{"formula": "Na2BaGeO4", "sg": "I-42m", "case": "at 300 K", "xc": "ML-DFT (r2SCAN)", "thermal diffusivity due to phonons [mm²/s]": 1.0}
{"formula": "CaCoAs2O7", "sg": "P-1, No. 2", "case": "at T = 300 K", "xc": "ML-r²SCAN+U", "thermal diffusivity due to phonons [mm²/s]": 0.8}
{"formula": "Ba2TiO3F2", "sg": "P4/nmm", "case": "at 300 K", "xc": "ML-DFT (r2SCAN)", "thermal diffusivity due to phonons [mm²/s]": 1.4}
{"formula": "SmTiO3", "sg": "Pnma, No. 62", "case": "at T = 300 K", "xc": "ML-r²SCAN+U", "thermal diffusivity due to phonons [mm²/s]": 2.2}